Estimates, from a fitted model

# ML-estimated band gap [electron-volts]; ML-estimated fusion temperature [K]; ML-estimated heat of formation [eV per atom]; ML-estimated incompressibility [GPa]; ML-estimated highest zone-center phonon frequency [THz]
CsCe1.6Gd0.4CuSe4 is 1.50 1494 -1.76 35.6 6.6
Ge0.94Sn0.06O2 (space group P42/mnm, tetragonal) is 4.57 1619 -1.98 245 27
Ge0.04In0.96Se is 1.27 1074 -0.59 33.3 6.7
C2OBr5 is 3.47 300 -0.22 8.0 42
Ti2TbLiO6 is 3.58 1795 -3.36 152 24
Mo2SBr1.8Cl0.2 is 1.69 976 -0.75 28.6 15
PbS1.8Se0.2 is 1.04 992 -0.39 51 13
Sb1.96Cr0.04S3 is 1.56 832 -0.29 27.1 10
KC2I3O13 (space group Ima2) is 3.88 611 -0.69 24.1 41
Ba0.07Sn0.93Te is 0.29 1065 -0.39 37.8 1.8
Sr1.94Ca0.06CdN2 is 1.38 1394 -0.56 68 17
ZnInAsTe0.8Se0.2 is 1.07 1263 -0.45 55 7.0
YbEu2Sb2 is 0.72 1724 -1.29 40.7 4.2
HfS1.7Se0.3 is 1.67 1705 -1.73 39.4 9.8
Rb0.01K0.99Ce2CuSe4 is 1.55 1499 -1.76 40.9 6.4
Tb3Te4Cl5O10 (space group C2/m) is 3.99 1116 -2.13 35.4 21
RhBiSe (space group P213) is 0.34 1419 -0.48 117 6.7
Rb0.03Cs0.97Cl is 8.09 900 -2.31 18.0 3.3
MoNb3O7 is 0.28 1886 -2.55 206 23
BiCs2 is 0.19 835 -0.55 13.3 3.7
Sn3BiV3O12 is 1.84 1702 -2.12 176 23
Li0.95Ag0.05SbTe2 is 0.41 875 -0.49 28.4 7.2
YMgAsO (space group P4/nmm) is 2.05 2038 -2.30 86 14
Dy2Zn3As4S16 is 2.28 1018 -0.71 30.5 13
Ca0.05Cd0.95F2 is 6.93 1316 -2.52 99 11
CsNd2Ag3Te4.97S0.03 is 1.25 1250 -1.04 33.1 5.2
NaMg0.85Zn0.15N is 2.16 1266 -0.54 73 18
AlAgP2Se6 is 2.15 930 -0.40 33.3 15
La1.66Sr0.34MnO4 is 2.75 2023 -3.23 129 20
PbVRbO4 is 3.07 1098 -2.11 30.2 27
HgLaCsO3 is 3.38 1359 -2.12 53 19
Lu4S3O4 is 2.85 1959 -3.14 115 18